Neural-network predictions for possibly hypothetical materials (not simulated directly):

ML-r²SCAN+U+rVV10 run on TlSc₂Cl₈ (C2/m) finished: mean electron mass = 6 m_e
ML-r2SCAN run on SrLuGe₄N₇ (P6₃mc) finished: mean electron mass = 0.25 m_e
ML-HSE06 run on LaNi₃Cu₂ (P6/mmm) finished: estimated band gap = 0.0 eV
ML-r²SCAN+rVV10 run on Ga(010)/GaPO₄(011̄2) (berlinite structure) stack (remark: this method failed a lab check) finished: work of separation = 0.8 J/m²